ML estimates for known or invented materials (not calculations)

ErSi/InAlP₂(110) contact by ML-r²SCAN with HSE06 band edges (remark: this method failed a lab check; 4f levels left out) => n-type SBH 0.92 eV